Estimates for ideal, clean interfaces

| Compound | Theory | Remark | Work of separation [J/m²] |
|---|---|---|---|
| Pm-3m SrHg(100) on Pm-3m VRh3(100) | estimated r2SCAN+rVV10 | - | 3 |
| R-3m NiBr2(0001) on Cmc21 Ag2GeS3(100) | estimated r2SCAN+rVV10 | - | 0.3 |
| Pd(111) on ZnF2(110) (rutile structure) | estimated r2SCAN+rVV10 | this method failed a lab check: a work of adhesion's change between two substrates | 0.8 |
| I4/mmm TiAl3(001) on P63/mmc MnAs(10-10) | estimated r2SCAN+rVV10 | - | 2.3 |